Machine-learning estimates, not calculations

- ferroelectric orthorhombic HfO2, N-Be pair (N_O–Be_Hf): estimated DFT-HSE06 association energy (> 0 is attractive) for Be_Hf^2- + N_O^0 -> (Be_Hf–N_O)^2- 0.38 eV